Surrogate-model predictions

{"formula": "cubic RbBr(100)/orthorhombic Sr₂SnS₄(010) junction", "xc": "estimated r2SCAN+rVV10", "work of separation [J/m²]": 0.32}
{"formula": "Fm-3m Cu(111) on P-3m1 SrMg2Bi2(10-11)", "xc": "estimated r2SCAN+rVV10", "remark": "this method failed a lab check: work of separation", "work of separation [J/m²]": 1.32}
{"formula": "cubic Mo₃Ge(100)/tetragonal Sr₄As₂O(001) junction", "xc": "estimated r2SCAN+rVV10", "remark": "this method failed a lab check: work of separation", "work of separation [J/m²]": 2.11}
{"formula": "In₂O₃(11−20) (corundum type)/Ag(001) interface", "xc": "estimated r2SCAN+rVV10", "remark": "this method failed a lab check: a work of adhesion's change between two substrates", "work of separation [J/m²]": 1.12}
{"formula": "α-Al(100)/hexagonal Tc(0001) junction", "xc": "estimated r2SCAN+rVV10", "work of separation [J/m²]": 4.21}
{"formula": "I4/mmm MoSi2(110) on P-6m2 GaSe(0001)", "xc": "estimated r2SCAN+rVV10", "remark": "this method failed a lab check: work of separation", "work of separation [J/m²]": 0.53}
{"formula": "Nb(110) on Si3N4(0001) (β-silicon nitride structure)", "xc": "estimated r2SCAN+rVV10", "remark": "this method failed its lab check", "work of separation [J/m²]": 3.4}
{"formula": "anti-CdI2-type Nb₂C(0001)/Sr(001) interface", "xc": "estimated r2SCAN+rVV10", "remark": "this method has passed no lab check, and failed one on pairs that react", "work of separation [J/m²]": 1.83}